Estimated by a model fitted to DFT

| Compound | Space group | System | Theory | Remark | Result |
|---|---|---|---|---|---|
| SiC | P63mc | Nb migration by the interstitial mechanism, 4H, charge 0 | ML-estimated r2SCAN meta-GGA | - | migration barrier 2.35 eV |
| orthorhombic HfO2 (hafnium oxide) | Pca2_1, No. 29 | hydrogen–carbon complex (H_i–C_i) | ML-predicted HSE06 hybrid DFT | shallow levels aren't counted | (-/+) defect level above the top of the valence band 3.37 eV |
| GaSb | F-43m | Mn migration by the vacancy mechanism, zinc-blende, on Ga's site, paired with a vacancy of Ga, charge +1 | surrogate r2SCAN meta-GGA | - | migration barrier 1.47 eV |
| diamond cubic silicon | Fd-3m, No. 227 | defect pair of a vanadium interstitial defect and substitutional platinum | ML-predicted HSE06 hybrid DFT | - | pairing energy for Pt_Si^× + vanadium_i^•• -> (Pt_Si–vanadium_i)^•• (> 0 is attractive) 0.85 eV |
| wurtzite gallium nitride | - | selenium–carbon complex (SeN–CGa) | ML-HSE06 hybrid DFT | - | pairing energy for C_Ga^• + Se_N^• -> (C_Ga–Se_N)^•• (> 0 is attractive) 0.55 eV |
| diamond (carbon) | - | carbon–niobium complex (C_i–Nb_C) | surrogate HSE06 hybrid DFT | - | pairing energy for Nb_C^• + C_i^× -> (Nb_C–C_i)^• (> 0 is attractive) 2.39 eV |
| θ-alumina | C2/m, No. 12 | vacancy–zinc complex (VO–ZnAl) | ML-predicted HSE06 hybrid DFT | shallow levels aren't counted | (-/+) defect level above the top of the valence band 3.64 eV |
| BeO | P63mc | Fe migration by the vacancy mechanism, wurtzite, on Be's site, paired with a vacancy of Be, charge -4 | ML-estimated r2SCAN meta-GGA | - | migration barrier 1.95 eV |
| beta-Ga2O3 | C2/m | Sr on Ga's site next to a vacancy of Ga | ML-HSE06 hybrid DFT | shallow levels aren't counted | (4-/3-) defect level above the top of the valence band 2.66 eV |
| rutile titanium dioxide | - | chlorine–strontium complex (Cl_i–Sr_Ti) | surrogate HSE06 hybrid DFT | shallow levels aren't counted | (3-/2-) defect level above the top of the valence band 2.91 eV |
| zinc blende gallium arsenide | F-43m, No. 216 | lithium–antimony complex (Li_i–Sb_Ga) | ML-estimated HSE06 hybrid DFT | shallow levels aren't counted | (+/3+) defect level above the top of the valence band 1.04 eV |
| zinc blende aluminum arsenide | F-43m, No. 216 | indium–gallium complex (InAl–GaAl) | surrogate HSE06 hybrid DFT | - | pairing energy for Ga_Al^× + In_Al^× -> (Ga_Al–In_Al)^× (> 0 is attractive) 0.02 eV |
| zircon-type hafnium silicate | - | rhenium–fluorine complex (ReHf–FO) | ML-estimated HSE06 hybrid DFT | shallow levels aren't counted | (3-/2-) defect level above the top of the valence band 6.3 eV |
| trigonal SiO2 (silica) | P3_221, No. 154 | Zr_i migration, α-quartz, q = +4 | surrogate r2SCAN meta-GGA | - | migration barrier 1.01 eV |
| sinoite (disilicon dinitride oxide) | - | yttrium–carbon complex (YSi–CN) | ML-predicted HSE06 hybrid DFT | shallow levels aren't counted | (0/+) defect level above the top of the valence band 0.83 eV |
| zinc blende gallium phosphide | F-43m, No. 216 | vacancy–carbon complex (VP–CGa) | surrogate HSE06 hybrid DFT | - | pairing energy for C_Ga^× + Vac_P′ -> (C_Ga–Vac_P)′ (> 0 is attractive) 1.55 eV |
| monoclinic ordered Hf0.5Zr0.5O2 | Pc, No. 7 | titanium–indium complex (TiZr–InZr), ordered arrangement of the alloy atoms | ML-HSE06 hybrid DFT | shallow levels aren't counted | (0/+) defect level above the top of the valence band 0.63 eV |
| InP | F-43m | C migration by the vacancy mechanism, zinc-blende, on P's site, paired with a vacancy of P, charge +2 | surrogate HSE06 hybrid DFT | - | migration barrier 2.3 eV |
| monoclinic zirconia | P2_1/c, No. 14 | carbon–strontium complex (C_i–Sr_Zr) | ML-HSE06 hybrid DFT | - | pairing energy for Sr_Zr′′ + C_i^• -> (Sr_Zr–C_i)′ (> 0 is attractive) 0.89 eV |
| beta-silicon nitride | - | titanium–antimony complex (TiSi–SbSi) | ML-predicted HSE06 hybrid DFT | - | pairing energy for Sb_Si′ + Ti_Si′ -> (Sb_Si–Ti_Si)′′ (> 0 is attractive) -0.08 eV |
| InGaZnO4 | P2/m | Zn on Ga's site next to interstitial Fe, an ordered alloy | surrogate HSE06 hybrid DFT | shallow levels aren't counted | (+/2+) defect level above the top of the valence band 1.31 eV |
| cubic ordered Si0.5Ge0.5 | F-43m, No. 216 | Au_i migration, ordered zinc-blende, q = 0 | ML-estimated r2SCAN meta-GGA | - | migration barrier 0.48 eV |
| MgO | Fm-3m | Mn on Mg's site next to interstitial Na | surrogate HSE06 hybrid DFT | - | pairing energy for Mn_Mg^•• + Na_i^• -> (Mn_Mg–Na_i)^••• (> 0 is attractive) -0.72 eV |
| tetragonal ZrSiO4 (zirconium silicate) | I4_1/amd, No. 141 | fluorine–cadmium complex (FO–CdSi) | ML-HSE06 hybrid DFT | shallow levels aren't counted | (-/0) defect level below the bottom of the conduction band 5.06 eV |